Approximate values: calculated results with some random noise added.

For interstitial H neighboring a Mg substitutional on Ga in beta-gallium oxide (C2/m, #12), approximate r2SCAN gives the pairing energy ((Mg(Ga)–H(i))^0 formed from Mg(Ga)^- + H(i)^+, positive = bound) as about 0.3 eV.
Checked the approximate r2SCAN pairing energy ((Zr(Hf)–F(i))^0 formed from Zr(Hf)^0 + F(i)^0, positive = bound) for interstitial F neighboring a Zr substitutional on Hf in monoclinic hafnium oxide (P2_1/c, #14) (remark: the host may rearrange around Zr_Hf–F_i(0); Zr_Hf–F_i can rearrange into a lower defect; the host may rearrange around F_i(0); F_i can rearrange into a lower defect) and got about -0.3 eV.
In this work, the pairing energy ((N(O)–V(Ga))^3+ formed from N(O)^2+ + V(Ga)^+, positive = bound) for the Ga vacancy neighboring a N substitutional on O in β-gallium oxide (remark: N_O–v_Ga can rearrange into a lower defect; v_Ga(+1) can rearrange into a lower defect; the host may rearrange around v_Ga(+1); v_Ga can rearrange into a lower defect) at the approximate r2SCAN level is 5.60 eV.
Using approximate PBE0, we find that the pairing energy ((Si(Zr)–V(Zr))^4- formed from Si(Zr)^0 + V(Zr)^4-, positive = bound) for the Zr vacancy neighboring a Si substitutional on Zr in m-zirconia (remark: Si_Zr–v_Zr(-4) may not be converged; v_Zr can rearrange into a lower defect) is about 2.17 eV.
Entry for Al on Ge's site next to S on Ge's site in diamond-cubic Ge (Fd-3m): approximate HSE06 pairing energy (EF at the CBM, positive = bound) = 0.69 eV.
For the pairing energy (EF at the CBM, positive = bound) for Al on Si's site next to Cl on C's site in 4H-SiC (P63mc), the approximate HSE06 value is 0.7 eV.
